Learned estimates of DFT results for possibly hypothetical materials:

| compound | symmetry | functional | remark | result |
|---|---|---|---|---|
| C9H6FNO3S | P-1 | ML-r2SCAN+rVV10 | - | C44 7 GPa |
| cubic TaN(100) covered by monoclinic Pt5Se4(001) | - | ML-r2SCAN+rVV10 | - | shortest interfacial contact distance 2.5 Å |
| Ba2Pd3Ta4Sb | P-4m2 | ML-r2SCAN | - | density of electronic states at εF 0.69 per eV per atom |
| sodium aluminum rhodium fluoride Na2AlRhF8 | Cmmm, no. 65 | ML-r2SCAN+U shifted to the HSE06 gap | - | Δn (long-wavelength limit) 0.07 |
| intermetallic Be6Co2In | Immm, no. 71 | ML-r2SCAN | - | spin polarisation P(EF) -6 % |
| intermetallic CrRh5 | Cmmm, no. 65 | ML-r2SCAN | - | lateral contraction ratio ν 0.24 |
| intermetallic SrCaNi3 | P3m1, no. 156 | ML-r2SCAN+rVV10 | - | imaginary dielectric function ε2 (interband only) at 5 eV 3.2 |
| intermetallic Mg6MnGa2 | Imm2, no. 44 | ML-r2SCAN | - | free-carrier plasma energy without interband screening 4.2 eV |
| silver niobium sulfide Ag3NbS4 | P-43m, no. 215 | ML-r2SCAN+rVV10 shifted to the HSE06 gap | - | optical absorption edge at 1 μm⁻¹ (direct transitions only) 3.1 eV |
| amorphous Sr53Al35Nb12 oxide | - | ML-r2SCAN+rVV10 | a learned potential made the glass | average cation coordination 5.5 |
| C6H10Br2I2CuN8 | P2_1/c, no. 14 | ML-r2SCAN+rVV10 | - | energy separation to the next valence band of the same spin 0.00 eV |
| GaGe2BO7 | P-1, no. 2 | ML-r2SCAN+U | - | C11 352 GPa |
| cesium hexafluorohafnate | P-3m1, no. 164 | ML-HSE06 | - | n 1.47 |
| lanthanum aluminum germanide La2Al3Ge3 | Pmmm, no. 47 | ML-r2SCAN | - | electronic DOS g(EF) 0.44 per eV per atom |
| calcium indium silicide Ca2In3Si | Pmm2, no. 25 | ML-r2SCAN | - | reflectivity at 550 nm 56 % |
| intermetallic Zr5Pd4 (10-12) surface | P6_3/mcm, no. 193 | ML-r2SCAN | - | isotropic part of the surface stress tensor (positive for tension) 1.5 N/m |